Estimates, from a fitted model

Columns: ML-estimated C33 [gigapascals]; ML-estimated volume per atom [Å³]; ML-estimated energy of formation [eV/atom]
NiGeO$_{3}$: 312 9.82 -1.72
K$_{3}$MnCl$_{5}$: 39.8 28.0 -2.05
Al$_{4}$Dy$_{3}$Fe$_{3}$Mn: 152 17.71 -0.35
Li$_{3}$ErP$_{2}$O$_{8}$: 191 10.95 -2.97
HoIr2B2Ge: 310 13.71 -0.69
ordered Sn$_{0.25}$Si$_{0.75}$: 120 23.0 0.03
MnPdO$_{4}$: 241 10.22 -1.13
Ni$_{5}$InGe: 270 12.60 -0.23
Sn$_{0.96}$Mn$_{0.04}$O$_{2}$: 444 11.78 -1.98
CeSeCl: 96 25.6 -2.44
Na8N2Se: 52 20.9 -0.38
SnSe$_{3}$: 36.2 26.1 -0.36
Pd$_{3}$Ge (No. 194): 235 14.37 -0.50
Se$_{0.97}$Te$_{0.03}$: 71 27.6 0.02
CaIF (No. 129): 19.8 24.8 -3.03
HfSe$_{0.5}$Te$_{0.5}$: 198 21.2 -1.01
HoTi$_{2}$B$_{2}$N: 352 11.93 -1.21